Estimates for ideal, clean interfaces

ML-r2SCAN+rVV10 gives a CoSi (110)/TiN (100) stack an ideal work of separation (W_sep) of 1.73 J/m2.
ML-r2SCAN+rVV10 predicts that a NiSi2 (110)/Li (110) stack has an ideal work of separation (W_sep) of 2.03 J/m2.
ML-r2SCAN+rVV10 predicts that a Mo2B (211)/Hf5Si3 (10-10) stack has an ideal work of separation (W_sep) of 4.52 J/m2.
ML-r2SCAN+rVV10 predicts that P63/mmc Mg(10-11) on C2/c Cu6Sn5(110) has an ideal work of separation (W_sep) of 1.77 J/m2.
ML-r2SCAN+rVV10 gives a CaGeN2 (110)/KHoS2 (0001) stack an ideal work of separation (W_sep) of 0.56 J/m2.
ML-r2SCAN+rVV10 gives an Au (111)/YI3 (0001) stack (remark: this method failed a lab check: work of separation) an ideal work of separation (W_sep) of 0.38 J/m2.
ML-r2SCAN+rVV10 predicts that P21/c Co2Al9(001) on P21/m MoTe2(001) has an ideal work of separation (W_sep) of 0.81 J/m2.
ML-r2SCAN+rVV10 predicts that Pd (001) on a FeB-type ZrSi (210) substrate (remark: this method has passed no lab check, and failed one on pairs that react) has a separation work of 4.41 J/m2.